Surrogate-model predictions

Compound & Symmetry & Case & Method & Result \\
\hline
quartz (SiO$_{2}$) & P3$_{2}$21, no. 154 & defect pair of Na at an interstitial site and vanadium at an interstitial site & surrogate HSE06 & E$_{bind}$ (Na$_\text{i}^{+1}$ + vanadium$_\text{i}^{+2}$ ⇌ (Na$_\text{i}$–vanadium$_\text{i}$)$^{+3}$, positive if bound) -1.48 eV \\
wurtzite AlN & P63mc & Mo on Al's site next to Y on Al's site & ML-estimated HSE06 & E$_{bind}$ (Mo$_\text{Al}^{-1}$ + Y$_\text{Al}^{0}$ ⇌ (Mo$_\text{Al}$–Y$_\text{Al}$)$^{-1}$, positive if bound) 0.33 eV \\
2H-MoS2 & P63/mmc & Ba on Mo's site next to interstitial Be & surrogate HSE06 & E$_{bind}$ (Ba$_\text{Mo}^{-1}$ + Be$_\text{i}^{+2}$ ⇌ (Ba$_\text{Mo}$–Be$_\text{i}$)$^{+1}$, positive if bound) 1.41 eV \\
cadmium telluride CdTe & - & defect pair of an Y-on-Cd substitution and Co at an interstitial site & surrogate HSE06 & E$_{bind}$ (neutral pair from neutral constituents, positive if bound) -0.21 eV \\
bixbyite In2O3 & Ia-3 & interstitial C next to interstitial H & ML-HSE06 & E$_{bind}$ (C$_\text{i}^{+4}$ + H$_\text{i}^{+1}$ ⇌ (C$_\text{i}$–H$_\text{i}$)$^{+5}$, positive if bound) -1.04 eV \\
gallium arsenide GaAs & - & defect pair of a Ge-on-Ga substitution and a Ta-on-Ga substitution & estimated HSE06 & E$_{bind}$ (Ge$_\text{Ga}^{+1}$ + Ta$_\text{Ga}^{+2}$ ⇌ (Ge$_\text{Ga}$–Ta$_\text{Ga}$)$^{+3}$, positive if bound) -0.57 eV \\
Ge & - & defect pair of a substitutional Sb atom and Cr at an interstitial site & surrogate HSE06 & E$_{bind}$ (Sb$_\text{Ge}^{+1}$ + Cr$_\text{i}^{+1}$ ⇌ (Sb$_\text{Ge}$–Cr$_\text{i}$)$^{+2}$, positive if bound) -0.18 eV \\
indium gallium zinc oxide InGaZnO$_{4}$ & P2/m, no. 10 & defect pair of a F-on-O substitution and a Mg-on-In substitution, an ordered alloy & estimated HSE06 & E$_{bind}$ (F$_\text{O}^{+1}$ + Mg$_\text{In}^{0}$ ⇌ (F$_\text{O}$–Mg$_\text{In}$)$^{+1}$, positive if bound) 0.22 eV \\
baddeleyite (ZrO$_{2}$) & - & defect pair of a Li-on-Zr substitution and an O vacancy defect & ML-HSE06 & E$_{bind}$ (E$_{F}$ at the CBM, positive if bound) -0.03 eV \\
alpha-Al$_{2}$O$_{3}$ & R-3c, no. 167 & defect pair of C at an interstitial site and Mn at an interstitial site & estimated HSE06 & E$_{bind}$ (neutral pair from neutral constituents, positive if bound) 2.85 eV \\
cubic Sc$_{2}$O$_{3}$ & Ia-3, no. 206 & defect pair of a C-on-O substitution and H at an interstitial site & ML-predicted HSE06 & E$_{bind}$ (neutral pair from neutral constituents, positive if bound) 3.81 eV \\
2H-WS$_{2}$ & - & defect pair of a Ga-on-S substitution and H at an interstitial site & surrogate HSE06 & E$_{bind}$ (E$_{F}$ at the CBM, positive if bound) 1.05 eV \\
wurtzite GaN & P63mc & S on N's site next to a vacancy of Ga & ML-predicted HSE06 & E$_{bind}$ (S$_\text{N}^{+1}$ + Vac$_\text{Ga}^{-1}$ ⇌ (S$_\text{N}$–Vac$_\text{Ga}$)$^{0}$, positive if bound) 2.24 eV \\
alpha-SnO & P4/nmm & Al on Sn's site next to Y on Sn's site & ML-HSE06 & E$_{bind}$ (Al$_\text{Sn}^{0}$ + Y$_\text{Sn}^{+1}$ ⇌ (Al$_\text{Sn}$–Y$_\text{Sn}$)$^{+1}$, positive if bound) 0.1 eV \\
zircon-type HfSiO$_{4}$ & - & defect pair of an As-on-Hf substitution and a Ge-on-Hf substitution & ML-HSE06 & E$_{bind}$ (neutral pair from neutral constituents, positive if bound) 0.19 eV \\
rutile GeO$_{2}$ & P4$_{2}$/mnm, no. 136 & defect pair of a Cl-on-O substitution and a S-on-O substitution & surrogate HSE06 & E$_{bind}$ (Cl$_\text{O}^{+1}$ + S$_\text{O}^{+4}$ ⇌ (Cl$_\text{O}$–S$_\text{O}$)$^{+5}$, positive if bound) -0.69 eV \\